Formula  Functional  Remark  Electron barrier [eV]
orthorhombic Y4C5 (010)/tetragonal ZnF2 (101)  ML-r²SCAN+rVV10 with HSE06 band edges  this method failed a lab check  0.73